Machine-learning estimates, not calculations

Task: estimate the estimated hybrid DFT (HSE06) result for a pair made of substitutional N on the S site and substitutional P on the Mo site in 2H-molybdenum disulfide [P63/mmc] (remark: shallow levels aren't counted).
Answer: transition level above valence band (0/-1) 0.56 eV

Q: What does surrogate hybrid DFT (HSE06) give for a pair made of substitutional O on the N site and substitutional Zr on the Si site in beta-silicon nitride?
A: The binding energy (positive if they attract) (O_N(-1) + Zr_Si(0) → O_N–Zr_Si(-1)) is 1.16 eV.

Q: What does estimated hybrid DFT (HSE06) give for a pair made of substitutional Re on the Ga site and substitutional Ti on the Ga site in beta-gallium oxide [C2/m] (remark: shallow levels aren't counted)?
A: The transition level above valence band (+1/0) is 3.68 eV.

Task: estimate the surrogate hybrid DFT (HSE06) result for a pair made of substitutional La on the Hf site and substitutional Se on the O site in m-hafnium oxide (remark: shallow levels aren't counted).
Answer: transition level above valence band (+5/+3) 0.93 eV

Task: estimate the ML-DFT (r2SCAN) result for interstitial Ag diffusion in wurtzite zinc oxide (2+ charge state).
Answer: migration barrier 0.55 eV

Task: estimate the ML-hybrid DFT (HSE06) result for Fe on Al's site next to interstitial Cu in alpha-Al2O3 [R-3c] (remark: shallow levels aren't counted).
Answer: transition level above valence band (0/-1) 6.66 eV

Task: estimate the ML-DFT (r2SCAN) result for interstitial W diffusion in ordered crystalline IGZO (3+ charge state).
Answer: migration barrier 1.29 eV

Q: What does ML-predicted hybrid DFT (HSE06) give for a pair made of substitutional Ba on the Si site and a missing Si atom in quartz (silica) [P3221]?
A: The binding energy (positive if they attract) (between neutral defects) is 4.95 eV.